Every entry in this file is a machine-learned estimate of what the listed functional would return, not a calculated or measured result. Some random noise has been added.

[estimated DFT-HSE06] The binding energy of the complex for neutral pair from neutral constituents (energy released on pairing) for a vacancy of N next to interstitial Zn in beta-Si3N4 (P63/m) is 2.9 eV.
Based on estimated DFT-r2SCAN, the segregation energy (best interface site versus semiconductor bulk, negative values favour pile-up) for a substitutional N atom at the interface of zirconium monoarsenide on silicon(111) (remark: an idealized interface) is estimated at -0.40 eV.
The binding energy (positive if they attract) (between neutral defects) obtained with estimated DFT-HSE06 for a W-for-Zr substitution paired with a vacant Zr site (W(Zr)–Va(Zr)) in ordered Hf0.5Zr0.5O2 (Pc, No. 7, an ordered alloy) is about 2.13 eV.
The estimated DFT-r2SCAN data give the relaxed work of separation (cost per unit area of detaching the film, with the impurity on the more favourable face) for the niobium(110)-on-zirconia(100) (polar orthorhombic hafnia structure) interface carrying a sheet density of 7.8e14 Al atoms per cm² (remark: not checked against measurements) as 1.48 J m⁻².
If estimated DFT-r2SCAN is used for the Pd_i defect where thallium meets germanium(111) (remark: an idealized interface), the resulting interfacial dopant segregation energy is -2.2 eV.
For a nearest-neighbor Nb$_{\mathrm{i}}$–Mo$_{\mathrm{i}}$ pair in 2H-tungsten(IV) selenide, the binding energy E$_b$ (neutral defects, energy cost of separating the pair) at the estimated DFT-HSE06 level of theory is 2.1 eV.
Within the estimated DFT-r2SCAN approximation, the bulk-to-interface transfer energy (dopant energy at the best interface site minus that in the semiconductor) for the CaGe/silicon(110) interface with Bi at a site normally held by Si (remark: an idealized interface) takes the value -1.94 eV.
In the case of Te at a site normally held by Si at the interface of NiGa on silicon(111) (remark: an idealized interface), the energy of segregation (dopant at the optimal interface site minus dopant in the semiconductor) from estimated DFT-r2SCAN is -1.6 eV.
Using estimated r²SCAN+rVV10, we find that the work of adhesion (energy per area to part the interface into relaxed surfaces, leaving the impurity where the energy is lower) for a layer of titanium aluminide (101) on a substrate of beryllium aluminate (101) (olivine type) with 0.88 ML of Si sandwiched between them (remark: this method failed a lab check: a work of adhesion's change between two substrates) is 1.2 J m⁻².
The estimated DFT-r2SCAN interface segregation energy (lowest-energy interface site minus semiconductor bulk site) for the Se-on-Si substitution at an interface site in the niobium monoboride/silicon(100) stack (remark: an idealized interface) is -1.81 eV.
In estimated DFT-HSE06, the interstitial detachment energy (cost of moving the added interstitial far from the cluster, all species neutral) associated with Co at an interstitial site trapped by the As3V cluster in diamond-cubic Ge (Fd-3m, no. 227) is 3.0 eV.
The estimated DFT-HSE06 prediction for the pair binding energy (positive if bound) for neutral pair from neutral constituents of the Zr-F pair (ZrSn–FO) in tetragonal stannous oxide is -0.70 eV.
The estimated r²SCAN+rVV10 value of the relaxed work of separation for PdCoO$_{2}$(01$\bar{1}$2) (delafossite type) covered first with an amount of F equivalent to 0.86 ML and then with nickel(001) (remark: this method has passed no lab check, and failed one on pairs that react) is about 1.2 J m⁻².
If estimated DFT-HSE06 is used for S on N's site next to interstitial Mo in BN (F-43m), the resulting pair binding energy (isolated defects minus complex) for neutral defects is about 1.57 eV.
